Estimates, from a fitted model

# ML-estimated Debye temperature [K]; ML-estimated formation energy [eV/atom]; ML-estimated thermal conductivity [W/(cm K)]; ML-estimated Young's modulus [GPa]; ML-estimated highest optical mode frequency [meV]
Li<sub>0.94</sub>Na<sub>0.06</sub>F | 669 -3.19 0.072 106 48
CrS<sub>0.25</sub>O<sub>0.75</sub>Br | 257 -1.52 0.053 51 78
V<sub>0.8</sub>Ta<sub>0.2</sub> | 308 -0.08 0.151 120 40
Pb<sub>2</sub>Al<sub>2</sub>Sn<sub>5</sub> | 163 -0.05 0.232 44.2 25
Mg<sub>2.96</sub>Mn<sub>0.04</sub>Sb<sub>1.4925</sub>Bi<sub>0.4975</sub>Te<sub>0.01</sub> | 202 -0.45 0.0120 39.2 32
Nb<sub>0.37</sub>Mo<sub>0.63</sub>Si<sub>2</sub> | 713 -0.49 0.240 380 53
Nb<sub>2</sub>FeF<sub>12</sub> | 267 -3.07 0.0135 36.1 91
Ga<sub>5</sub>SiO<sub>2</sub> | 325 -0.93 0.137 93 72
YMnGa<sub>3</sub> | 360 -0.50 0.134 144 35
HoZrSi | 315 -0.77 0.116 135 35
F (fluorine) | 157 -0.22 0.0233 8.9 140
Cu<sub>9</sub>In<sub>9</sub>S<sub>16</sub> | 272 -0.60 0.060 69 41
YBiP | 209 -1.00 0.100 74 37
AlGa | 324 -0.04 0.95 77 37
AsAlHgSe (R3m) | 222 -0.47 0.0185 69 46
ZrCu1.99Ag3.01 | 274 -0.07 0.182 132 31
Ag<sub>0.98</sub>Ba<sub>0.9408</sub>Sr<sub>0.0192</sub>Si (Pnma) | 213 -0.37 0.0136 60 39
Rb<sub>3.95</sub>W<sub>0.05</sub>SnSb<sub>6</sub> | 138 -0.38 0.0064 22.1 26
TiBiCo<sub>2</sub> | 263 -0.22 0.115 128 29
CaNi2Ge | 311 -0.47 0.340 103 35
RbCo2Se3 (Cmcm) | 174 -0.64 0.0210 30.8 35
Sr<sub>2</sub>Al<sub>3</sub>Au | 276 -0.49 0.166 79 35
La<sub>3</sub>Pt<sub>4</sub>Si<sub>4</sub> (Immm) | 260 -1.13 0.080 122 43
Zr<sub>4</sub>C | 336 -0.48 0.121 153 67
Er<sub>2</sub>Si<sub>5</sub>Pt<sub>3</sub> (Ibam) | 331 -0.96 0.100 182 53
Ba0.92Pd4Sb4.99Sn7.01 | 223 -0.44 0.110 90 22
LaPtGe<sub>3</sub> | 278 -0.79 0.223 125 30
La<sub>5</sub>PdPb<sub>3</sub> | 157 -0.80 0.0088 58 18
Tl<sub>2</sub>Cu<sub>3</sub> | 188 0.10 0.355 63 26
H<sub>3</sub>Tm (R-3) | 419 -0.62 0.070 133 190
GeCuRh<sub>2</sub> | 343 -0.42 0.60 191 31
Ru<sub>3</sub>FeO<sub>6</sub> | 494 -1.25 0.077 211 83